Values estimated by a neural network (not calculations)

With ML-r2SCAN+rVV10 with HSE06 band edges, we obtain for single-layer tin selenide on a CuZn(110) electrode (remark: this method failed a lab check) a φ<sub>Bn</sub> of 0.76 eV. Calculations on single-layer germanium monosulfide on a zirconium nitride (100) electrode with ML-r2SCAN+rVV10 with HSE06 band edges (remark: this method failed a lab check) yield a φ<sub>Bn</sub> of 0.38 eV. Calculations on single-layer palladium diselenide on a titanium carbide (100) electrode with ML-r2SCAN+rVV10 with HSE06 band edges (remark: this method failed a lab check) yield a φ<sub>Bn</sub> of 0.93 eV. With ML-r2SCAN+rVV10 with HSE06 band edges, we obtain for single-layer platinum disulfide on an antimony(01-12) electrode (remark: this method failed a lab check) a φ<sub>Bn</sub> of 0.62 eV. Calculations on monolayer SnO on Fe(110) with ML-r2SCAN+rVV10 with HSE06 band edges (remark: this method failed a lab check) yield a φ<sub>Bn</sub> of 1.66 eV. With ML-r2SCAN+rVV10 with HSE06 band edges, we obtain for single-layer bismuth oxybromide on a niobium carbide (100) electrode (remark: this method failed a lab check) a φ<sub>Bn</sub> of -0.55 eV. With ML-r2SCAN+rVV10 with HSE06 band edges, we obtain for single-layer hafnium disulfide on an iridium(110) electrode (remark: this method failed a lab check) a φ<sub>Bn</sub> of 0.60 eV. Calculations on monolayer SnO on Au(111) with ML-r2SCAN+rVV10 with HSE06 band edges (remark: this method failed a lab check) yield a φ<sub>Bn</sub> of 1.49 eV. Calculations on single-layer molybdenum diselenide on a vanadium disulfide electrode with ML-r2SCAN+rVV10 with HSE06 band edges (remark: this method failed a lab check) yield a φ<sub>Bn</sub> of 1.51 eV. Calculations on single-layer gallium telluride on a niobium carbide (100) electrode with ML-r2SCAN+rVV10 with HSE06 band edges (remark: this method failed a lab check) yield a φ<sub>Bn</sub> of 0.30 eV. With ML-r2SCAN+rVV10 with HSE06 band edges, we obtain for monolayer WS2 on Y(0001) (remark: this method failed a lab check) a φ<sub>Bn</sub> of 0.57 eV. With ML-r2SCAN+rVV10 with HSE06 band edges, we obtain for single-layer MoSSe (S side down) on a cobalt disilicide (110) electrode (remark: this method failed a lab check) a φ<sub>Bn</sub> of 0.50 eV. With ML-r2SCAN+rVV10 with HSE06 band edges, we obtain for single-layer WSi<sub>2</sub>N<sub>4</sub> on a CuZn(110) electrode (remark: this method failed a lab check) a φ<sub>Bn</sub> of 1.49 eV. With ML-r2SCAN+rVV10 with HSE06 band edges, we obtain for single-layer platinum disulfide on an AuIn<sub>2</sub>(111) electrode (remark: this method failed a lab check) a φ<sub>Bn</sub> of 0.81 eV. Calculations on single-layer tungsten diselenide on a vanadium disulfide electrode with ML-r2SCAN+rVV10 with HSE06 band edges (remark: this method failed a lab check) yield a φ<sub>Bn</sub> of 1.75 eV. With ML-r2SCAN+rVV10 with HSE06 band edges, we obtain for single-layer bismuth oxychloride on a cobalt(10-10) electrode (remark: this method failed a lab check) a φ<sub>Bn</sub> of -0.36 eV. Calculations on single-layer gallium selenide on a ruthenium dioxide (110) electrode with ML-r2SCAN+rVV10 with HSE06 band edges (remark: this method failed a lab check) yield a φ<sub>Bn</sub> of 2.09 eV. Calculations on single-layer tin disulfide on a vanadium disulfide electrode with ML-r2SCAN+rVV10 with HSE06 band edges (remark: this method failed a lab check) yield a φ<sub>Bn</sub> of 0.61 eV. Calculations on single-layer bismuth selenide on a tin(100) electrode with ML-r2SCAN+rVV10 with HSE06 band edges (remark: this method failed a lab check) yield a φ<sub>Bn</sub> of -0.78 eV. With ML-r2SCAN+rVV10 with HSE06 band edges, we obtain for single-layer MoSSe (S side down) on a Nb<sub>2</sub>CS<sub>2</sub> electrode (remark: this method failed a lab check) a φ<sub>Bn</sub> of 1.20 eV. With ML-r2SCAN+rVV10 with HSE06 band edges, we obtain for single-layer indium monoselenide on an iridium ditelluride electrode (remark: this method failed a lab check) a φ<sub>Bn</sub> of 0.84 eV. Calculations on single-layer tin disulfide on a graphite electrode with ML-r2SCAN+rVV10 with HSE06 band edges (remark: this method failed a lab check) yield a φ<sub>Bn</sub> of 0.25 eV. Calculations on monolayer TiS3 on TaS2 with ML-r2SCAN+rVV10 with HSE06 band edges (remark: this method failed a lab check) yield a φ<sub>Bn</sub> of 0.95 eV. With ML-r2SCAN+rVV10 with HSE06 band edges, we obtain for single-layer zirconium disulfide on a palladium(111) electrode (remark: this method failed a lab check) a φ<sub>Bn</sub> of 0.62 eV.